Compound & Method & Remark & Energy of formation from the elements [eV atom⁻¹] \\
\hline
amorphous N48Zr21Hf19Si12 oxide & ML-r2SCAN+rVV10 & a learned potential made the glass & -2.54 \\
tin magnesium oxide glass (Sn$_{0.65}$Mg$_{0.35}$O$_{1.65}$) & ML-r2SCAN+rVV10 & a learned potential made the glass & -2.08 \\
Se-Sb-P glass (23 at.% Sb and 22 at.% P, balance Se) & ML-r2SCAN+rVV10 & a learned potential made the glass & -0.09 \\
B-Co-Zn glass (22 at.% Co and 21 at.% Zn, balance B, mass density 1.544 g cm⁻³) & ML-r2SCAN+rVV10 & a learned potential made the glass & 0.26 \\
Co-Si-W-La glass (26 at.% Si, 26 at.% W and 3 at.% La, balance Co) & ML-r²SCAN & a learned potential made the glass & -0.04 \\
Ca-Ti-Al-Mg glass (16 at.% Ti, 5 at.% Al and 4 at.% Mg, balance Ca) & ML-r²SCAN & a learned potential made the glass & 0.13 \\
Mo-Si-N glass (17 at.% Si and 15 at.% N, balance Mo) & ML-r²SCAN & a learned potential made the glass & -0.07 \\
lanthanum tantalum yttrium hafnium oxide glass (La$_{0.34}$Ta$_{0.29}$Y$_{0.23}$Hf$_{0.14}$O$_{1.86}$) & ML-r2SCAN+rVV10 & a learned potential made the glass & -3.60 \\
Te-Se-Si glass (29 at.% Se and 23 at.% Si, balance Te) & ML-r2SCAN+rVV10 & a learned potential made the glass & -0.12 \\
amorphous Sn71In18Ge11 oxide & ML-r2SCAN+rVV10 & a learned potential made the glass & -1.74 \\
tantalum yttrium aluminum hafnium oxide glass (Ta$_{0.65}$Y$_{0.18}$Al$_{0.1}$Hf$_{0.07}$O$_{2.185}$) & ML-r2SCAN+rVV10 & a learned potential made the glass & -3.24 \\
amorphous K8Ga10Se82 & ML-r2SCAN+rVV10 & a learned potential made the glass & -0.17 \\
Al-Mg-O glass (cation ratio Al:Mg = 94:6) & ML-r2SCAN+rVV10 & a learned potential made the glass & -3.21 \\
Al-Se glass (35 at.% Se, balance Al) & ML-r2SCAN+rVV10 & a learned potential made the glass & -0.46 \\
silicon boron lithium oxide glass (Si$_{0.73}$B$_{0.19}$Li$_{0.08}$O$_{1.785}$) & ML-r2SCAN+rVV10 & a learned potential made the glass & -2.87 \\
amorphous Ti51Al27W22 oxide & ML-r2SCAN+rVV10 & a learned potential made the glass & -2.96 \\
amorphous Si31As14Se55 & ML-r2SCAN+rVV10 & a learned potential made the glass & -0.28 \\
amorphous Ge50In13Te37 & ML-r2SCAN+rVV10 & a learned potential made the glass & 0.01 \\
aluminum zinc tantalum oxide glass (Al$_{0.52}$Zn$_{0.29}$Ta$_{0.19}$O$_{1.545}$) & ML-r2SCAN+rVV10 & a learned potential made the glass & -2.80 \\
Nb-Sc glass (41 at.% Sc, balance Nb) & ML-r²SCAN & a learned potential made the glass & 0.20 \\
Ni-Ge-Ta glass (11 at.% Ge and 7 at.% Ta, balance Ni) & ML-r²SCAN & a learned potential made the glass & -0.08 \\
aluminum zirconium yttrium oxide glass (Al$_{0.71}$Zr$_{0.22}$Y$_{0.07}$O$_{1.61}$) & ML-r2SCAN+rVV10 & a learned potential made the glass & -3.38 \\
IGTO glass (Sn:In:Ga = 54:34:12) & ML-r2SCAN+rVV10 & a learned potential made the glass & -1.79 \\
SiBaAlON glass (31.7 at.% Si, 6.3 at.% Ba, 4.2 at.% Al, 21.4 at.% O and 36.4 at.% N) & ML-r2SCAN+rVV10 & a learned potential made the glass & -1.83 \\